Approximate values from a learned model for materials that may not exist (not calculations)

ML-r2SCAN+rVV10 predicts that silicon boron calcium oxide glass (B/(Si+B+Ca) = 0.35, Ca/(Si+B+Ca) = 0.17) (remark: a learned potential made the glass) has a mass per unit volume of 2.33 g/cc.